Formula & Method & Remark & Shift in threshold voltage [V] \\
\hline
amorphous SiO2/HfO2 with an oxide layer of 75% Bi and 25% Pa & ML-DFT (r2SCAN) & a learned potential made the glass; this method failed a lab check; the HfO2 is largely crystalline & -0.551 \\
amorphous SiO$_2$–HfO$_2$ dielectric stack incorporating a layer of Al–Ge–O with cation fractions of 50% Al and 50% Ge & ML-DFT (r2SCAN) & a learned potential made the glass; this method failed a lab check; the HfO2 is largely crystalline & 0.121 \\